{"compound": "BiAlGeO5", "space_group": "C2/c", "method": "ML-r2SCAN", "remark": "without LO-TO splitting", "highest Γ-point phonon frequency [cm⁻¹]": 817}
{"compound": "Ge₃TiO₈", "space_group": "#121", "method": "ML-r2SCAN", "remark": "without LO-TO splitting", "highest Γ-point phonon frequency [cm⁻¹]": 875}
{"compound": "Sc₂SeS₂", "space_group": "#71", "method": "ML-r2SCAN+rVV10", "remark": "without LO-TO splitting", "highest Γ-point phonon frequency [cm⁻¹]": 338}
{"compound": "TbCoO3", "space_group": "Pnma", "method": "ML-r2SCAN+U", "remark": "without LO-TO splitting", "highest Γ-point phonon frequency [cm⁻¹]": 676}
{"compound": "Rb2BaSnTeSeS2", "space_group": "Cm", "method": "ML-r2SCANh", "remark": "without LO-TO splitting", "highest Γ-point phonon frequency [cm⁻¹]": 342}
{"compound": "tantalum vanadium oxide TaVO₅", "space_group": "#5", "method": "ML-r2SCAN+U+rVV10", "remark": "without LO-TO splitting", "highest Γ-point phonon frequency [cm⁻¹]": 1014}
{"compound": "thallium vanadium molybdenum oxide TlVMoO₆", "space_group": "#2", "method": "ML-r2SCAN+U", "remark": "without LO-TO splitting", "highest Γ-point phonon frequency [cm⁻¹]": 971}
{"compound": "copper rhodium telluride CuRh₂Te₄", "space_group": "#227", "method": "ML-r2SCAN", "remark": "without LO-TO splitting", "highest Γ-point phonon frequency [cm⁻¹]": 217}